Approximate values: calculated results with some random noise added.

What does approximate HSE give for the metastable transition level below conduction band (-1/-2) of the O_i–O_i pair in hafnium(IV) oxide (Pca21)? about 4.38 eV.
Note that the approximate HSE transition level below conduction band (+2/+1) for the As_Si–F_C pair in 4H-carborundum is 1.18 eV.
The short answer is that the approximate r²SCAN+rVV10 with HSE06 band edges conduction offset (film less substrate) for F-43m ScPtSb(110) on P6222 CrSi2(10-10) is about -0.43 eV.
Going by approximate HSE, the binding energy (positive if they attract) (As_Si(-1) + H_i(-1) → As_Si–H_i(-2)) for As on Si's site next to interstitial H in alpha-quartz SiO2 (P3221) should be -0.5 eV.
We consider Ti_i migration in carborundum (F-43m, 3C, +4 charge state), for which the approximate HSE migration barrier (in all three dimensions) is about 3.50 eV.
Using approximate HSE, we find that the migration barrier (within the (0 0 1) plane) for Pd_i migration in lanthanum sesquioxide (P-3m1, hexagonal, neutral) is 0.2 eV.
